Surrogate-model predictions

With ML-hybrid DFT (HSE06), we obtain for a F–Fe defect pair (F_i–Fe_Ge) in rutile germanium dioxide in P4_2/mnm (remark: shallow levels aren't counted) an ε(+1/0) − Ev of 0.71 eV.